Estimated by a model fitted to DFT

- monoclinic HfO2, I-on-O substitution directly beside a vacancy left by a missing Hf atom: estimated HSE06 (remark: shallow levels aren't counted) +1/-1 ionization level above the VBM 2.23 eV